A machine-learned model estimated all of the following values to approximate the stated functional; they are not calculations or measurements. Some random noise has been added.

Q: What is the ML-HSE06 sequential binding energy (energy with which the preformed neutral cluster holds one further neutral interstitial) for a single S interstitial bound to a vacancy decorated with two In on adjacent substitutional sites in germanium? A: about 3.8 eV.
Using ML-HSE06, we find that the binding energy (neutral pair relative to its separate neutral parts, positive if bound) for the nearest-neighbour pair of an interstitial Cu atom and Ca at a site normally held by Ge in Ge (Fd-3m) is 2.6 eV.
The ML-HSE06 number for the pair stabilization energy (energy saved by combining two neutral defects into a neutral complex) of a defect pair in InGaAs2 (P-4m2) with the Nb_In substitutional defect next to a vacancy left by a missing As atom is 0.75 eV.
ML-r2SCAN | the interface between Au(111) and X2 oxyorthosilicate-type Y2SiO5(-111) containing Cr impurities at 2.6e14 cm⁻² (remark: not checked against measurements) | relaxed separation work (lower of the values for leaving the impurity on the film or on the substrate) | 1.03 J/m2
